Machine-learning estimates, not calculations

When Te on O's site next to interstitial Li in HfZrO4 in Pc (an ordered alloy) is calculated with ML-HSE06 (remark: shallow levels aren't counted), the distance of the -1/-3 level below the conduction band is 0.23 eV.

We ran ML-HSE06 on a vacancy on the Hf sublattice and O on the Hf sublattice side by side in HfO2 in Pca21 (remark: shallow levels aren't counted) and found that its 0/-1 level below the conduction band minimum is 4.43 eV.

When a single Cl atom replacing C with the Bi-on-Si substitution as its nearest neighbour in 3C-SiC is calculated with ML-HSE06 (remark: shallow levels aren't counted), the transition level below conduction band (+1/0) is 0.1 eV.

When a nearest-neighbor pair of Re on the Zr site and Lu substituting for Zr in monoclinic ZrO2 in P21/c is calculated with estimated HSE06 (remark: shallow levels aren't counted), the CBM-referenced depth of ε(+1/0) is 2.24 eV.